orthorhombic K₂AgP (space group Cmcm, No. 63); ML-DFT (r2SCAN); electronic permittivity by r2SCAN 6.00
CsAlAs2SeS4 (space group P1), (01-1) surface, from the bulk band edges; ML-DFT (r2SCAN); ionization potential 5.40 eV
Fr3NiH6Pd2 (space group P3m1); ML-DFT (r2SCAN); bulk modulus 21.0 GPa
Sc3RuC4 on GaN(000-1); ML-r2SCAN with HSE06 band edges (remark: this method failed a lab check); electron barrier 0.26 eV
cubic RbAl₂Br₆F (space group Pa3̄, No. 205); ML-DFT (r2SCAN); predicted band gap 4.94 eV
Ti3V6Fe3Si5 (space group P-62m); ML-r2SCAN+rVV10; formation energy -0.52 eV per atom
tetragonal NiAu₂O₄ (space group I4₁/a, No. 88); ML-B3LYP; static dielectric constant 10.1
monoclinic K₂SrPaTe₄(001) (space group P2/m, No. 10); ML-r2SCAN+rVV10; ionization potential 1.89 eV
interface of β-AlGaO₃ with β-Al₀.₂₅In₀.₂₅Ga₁.₅O₃ (substrate: β-AlIn₀.₅Ga₀.₅O₃(001)); an ML model of a dielectric-dependent hybrid+SOC (remark: this method failed a lab check); hole barrier from the first layer into the second -0.09 eV
Ta2Fe5B6N2 (space group C2/c), (10-1) surface; ML-r2SCAN+rVV10; work function 4.49 eV
orthorhombic Fe₄Te₅Pd₄Pt₅ (space group Cmcm, No. 63); ML-DFT (r2SCAN); plasma frequency 2.28 eV
a-Ni₂₉P₃₃Te₃₈; ML-r2SCAN+rVV10 (remark: a learned potential made the glass); density 5.21 g/cm³
orthorhombic Ac₄Ag₄Se₉ (space group Pnma, No. 62); ML-DFT (r2SCAN); mean electron effective mass 0.48 electron masses
ZnSc5GaMo4O16 (space group P2/m); ML-DFT (r2SCAN); bulk modulus 180 GPa
cubic Cs₂SrGeBr₆ (space group Fm3̄m, No. 225); ML-hybrid DFT (HSE06); predicted band gap 4.06 eV
amorphous Y38Si31Sc17La14 oxide; ML-hybrid DFT (HSE06) (remark: a learned potential made the glass); predicted gap with tail states 5.52 eV
tetragonal ZrGa₂B₂(112) (space group I4/mmm, No. 139); an ML model of the study of adsorption in HSE06+D4 (starting from r2SCAN's structures); adsorption energy of OH by HSE06+D4 -1.12 eV
Sm4Au3Rh2 (space group P2/m), neutral Au vacancy, Au-rich; ML-DFT (r2SCAN); formation energy 1.49 eV
hexagonal Zr₂Ga₃Ni₂Ge₃ (space group P6₃mc, No. 186), neutral V_Ni, Ni-rich chemical potentials; ML-DFT (r2SCAN); formation energy 0.97 eV
K3Al2As3 (space group P21/m), (101) surface; ML-r2SCAN+rVV10; ionization potential 3.06 eV
tetragonal CuIn₃P₂Se₂(001) (space group P4̄m2, No. 115); ML-DFT (r2SCAN); ionization potential 5.61 eV
TiTe₂/ML MoSe₂ contact; ML-r2SCAN+rVV10 with HSE06 band edges (remark: this method failed a lab check); electron barrier 1.15 eV
orthorhombic Sn₂ZnN(021) (space group Cmcm, No. 63); ML-DFT (r2SCAN); work function 4.24 eV
orthorhombic CaScZr₂N₄ (space group Imma, No. 74); ML-DFT (r2SCAN); predicted band gap 0.00 eV
a-Si₀.₆₅Y₀.₂₄Al₀.₁₁O₁.₈₂₅; ML-DFT (r2SCAN) (remark: a learned potential made the glass); predicted gap with tail states 4.72 eV
cubic VNi₄Cd (space group F4̄3m, No. 216); ML-DFT (r2SCAN); bulk modulus 186 GPa
K₂PdCl₆ (100) [Fm3̄m] covered by Mo₂C (010) [Pbcn]; ML-r2SCAN+rVV10 (remark: this method failed a lab check); work of separation 1.23 J/m²
monoclinic Cd₂TeS₄ (space group P2₁/m, No. 11); ML-vdW-DF-cx; predicted band gap 1.18 eV
tetragonal MgGa₄Al₃ (space group P4/mmm, No. 123); ML-DFT (r2SCAN); predicted band gap 0.00 eV
orthorhombic SrCaNb₃P₃O₁₂ (space group Pmm2, No. 25); ML-DFT (r2SCAN); predicted band gap 0.74 eV
In3AsS6 (space group P-1), As migration by the interstitial mechanism, charge: 2, path: the easiest; ML-HSE06 on a learned potential's paths; migration barrier 0.77 eV
Au (111) [Fm3̄m] on NaTlO₂ (101̄4) [R3̄m]; ML-r2SCAN+rVV10 with HSE06 band edges (remark: this method failed a lab check); electron barrier -0.03 eV